Machine-learning estimates, not calculations

wurtzite GaN (P63mc), La on Ga's site next to interstitial Ga; surrogate HSE06; pair binding energy for (La_{Ga}-Ga_{i})^{-} formed from La_{Ga}^{0} + Ga_{i}^{+} + 2 e⁻ (> 0 is attractive) 0.52 eV
bixbyite In2O3, oxygen-fluorine pair (O_{i}–F_{O}); estimated HSE06; pair binding energy for (F_{O}-O_{i})^{-} formed from F_{O}^{+} + O_{i}^{2-} (> 0 is attractive) 1.88 eV
3C-SiC, potassium-antimony pair (K_{i}–Sb_{Si}); estimated HSE06; pair binding energy for Fermi level at the conduction band minimum (> 0 is attractive) -0.43 eV
ferroelectric orthorhombic HfO2, nitrogen-indium pair (N_{O}–In_{Hf}); ML-predicted HSE06; pair binding energy for (In_{Hf}-N_{O})^{-} formed from In_{Hf}^{-} + N_{O}^{0} (> 0 is attractive) 0.13 eV
zinc-blende InP, scandium-carbon pair (Sc_{In}–C_{P}); ML-predicted HSE06; pair binding energy for (C_{P}-Sc_{In})^{0} formed from C_{P}^{-} + Sc_{In}^{0} + h⁺ (> 0 is attractive) 0 eV
3C-GaP, oxygen-titanium pair (O_{i}–Ti_{Ga}); ML-HSE06; pair binding energy for (Ti_{Ga}-O_{i})^{-} formed from Ti_{Ga}^{-} + O_{i}^{0} (> 0 is attractive) 0.41 eV
CuAu-type GaInAs2, vacancy-boron pair (V_{As}–B_{Ga}), alloy in an ordered configuration; ML-HSE06; pair binding energy for neutral pair from neutral constituents (> 0 is attractive) -0.12 eV
monoclinic ZrO2 (P21/c), Li on Zr's site next to interstitial Li; surrogate HSE06; pair binding energy for Fermi level at the host's own trapped hole's level (> 0 is attractive) 0.28 eV
cubic diamond (C), nitrogen-copper pair (N_{i}–Cu_{i}); ML-predicted HSE06; pair binding energy for (Cu_{i}-N_{i})^{-} formed from Cu_{i}^{0} + N_{i}^{-} (> 0 is attractive) 2.15 eV
zinc-blende BN, boron-lanthanum pair (B_{i}–La_{B}); ML-estimated HSE06; pair binding energy for (La_{B}-B_{i})^{0} formed from La_{B}^{0} + B_{i}^{0} (> 0 is attractive) 1.45 eV
beta-Ga2O3, zinc-potassium pair (Zn_{Ga}–K_{Ga}); ML-predicted HSE06; pair binding energy for (K_{Ga}-Zn_{Ga})^{+} formed from K_{Ga}^{+} + Zn_{Ga}^{0} (> 0 is attractive) 0.87 eV
c-Si, palladium-carbon pair (Pd_{Si}–C_{Si}); estimated HSE06; pair binding energy for neutral pair from neutral constituents (> 0 is attractive) 0.62 eV
alpha-CaF2, lithium-potassium pair (Li_{i}–K_{Ca}); estimated HSE06; pair binding energy for neutral pair from neutral constituents (> 0 is attractive) 8.43 eV
ZrSiO4 (I41/amd), O on Si's site next to Ti on Zr's site; ML-HSE06; pair binding energy for (O_{Si}-Ti_{Zr})^{2-} formed from O_{Si}^{-} + Ti_{Zr}^{-} (> 0 is attractive) 0.53 eV
alpha-quartz SiO2 (#154), potassium-selenium pair (K_{i}–Se_{O}); surrogate HSE06; pair binding energy for (Se_{O}-K_{i})^{-} formed from Se_{O}^{0} + K_{i}^{-} (> 0 is attractive) 0.97 eV
antiferrodistortive TiSrO3, chlorine-magnesium pair (Cl_{i}–Mg_{Sr}); ML-HSE06; pair binding energy for (Mg_{Sr}-Cl_{i})^{0} formed from Mg_{Sr}^{0} + Cl_{i}^{0} (> 0 is attractive) 0.39 eV
ZnGaInO4 (#10), tantalum-silicon pair (Ta_{Ga}–Si_{In}), alloy in an ordered configuration; ML-HSE06; pair binding energy for Fermi level in the middle of the gap (> 0 is attractive) -0.26 eV
alpha-Ge, potassium-lithium pair (K_{i}–Li_{Ge}); estimated HSE06; pair binding energy for neutral pair from neutral constituents (> 0 is attractive) 1.54 eV
2H-MoS2, chlorine-copper pair (Cl_{i}–Cu_{Mo}); surrogate HSE06; pair binding energy for (Cu_{Mo}-Cl_{i})^{-} formed from Cu_{Mo}^{2-} + Cl_{i}^{+} (> 0 is attractive) 1.76 eV
B4 ZnO, iron-silicon pair (Fe_{i}–Si_{Zn}); ML-HSE06; pair binding energy for (Si_{Zn}-Fe_{i})^{4+} formed from Si_{Zn}^{2+} + Fe_{i}^{2+} (> 0 is attractive) -1.71 eV
wurtzite AlN (#186), vacancy-manganese pair (V_{N}–Mn_{Al}); surrogate HSE06; pair binding energy for (Mn_{Al}-V_{N})^{3+} formed from Mn_{Al}^{+} + V_{N}^{2+} (> 0 is attractive) 0.35 eV
Si2N2O (#36), phosphorus-carbon pair (P_{O}–C_{N}); ML-estimated HSE06; pair binding energy for (C_{N}-P_{O})^{-} formed from C_{N}^{0} + P_{O}^{-} (> 0 is attractive) 0.33 eV
zinc-blende GaAs (#216), titanium-magnesium pair (Ti_{Ga}–Mg_{Ga}); estimated HSE06; pair binding energy for (Mg_{Ga}-Ti_{Ga})^{-} formed from Mg_{Ga}^{-} + Ti_{Ga}^{0} (> 0 is attractive) 0.04 eV
ZrHfO4 (#7), nitrogen-barium pair (N_{O}–Ba_{Zr}), alloy in an ordered configuration; surrogate HSE06; pair binding energy for Fermi level in the middle of the gap (> 0 is attractive) -0.63 eV
cubic Sc2O3 (#206), zirconium-arsenic pair (Zr_{Sc}–As_{O}); surrogate HSE06; pair binding energy for (As_{O}-Zr_{Sc})^{3+} formed from As_{O}^{2+} + Zr_{Sc}^{+} (> 0 is attractive) -0.32 eV
θ-Al2O3, selenium-fluorine pair (Se_{O}–F_{O}); ML-HSE06; pair binding energy for neutral pair from neutral constituents (> 0 is attractive) 0.59 eV
β-Si3N4 (#176), manganese-oxygen pair (Mn_{i}–O_{N}); ML-HSE06; pair binding energy for (O_{N}-Mn_{i})^{-} formed from O_{N}^{-} + Mn_{i}^{0} (> 0 is attractive) 1.38 eV
rhombohedral LaAlO3 (R-3c), B on La's site next to Sr on La's site; surrogate HSE06; pair binding energy for (B_{La}-Sr_{La})^{0} formed from B_{La}^{+} + Sr_{La}^{-} (> 0 is attractive) 0.4 eV
zinc-blende AlAs (#216), nickel-carbon pair (Ni_{i}–C_{i}); estimated HSE06; pair binding energy for neutral pair from neutral constituents (> 0 is attractive) 0.83 eV
bromellite (BeO), vacancy-arsenic pair (V_{Be}–As_{Be}); ML-estimated HSE06; pair binding energy for neutral pair from neutral constituents (> 0 is attractive) 7.41 eV
periclase (MgO), phosphorus-carbon pair (P_{Mg}–C_{Mg}); ML-predicted HSE06; pair binding energy for (C_{Mg}-P_{Mg})^{+} formed from C_{Mg}^{0} + P_{Mg}^{+} (> 0 is attractive) 2.86 eV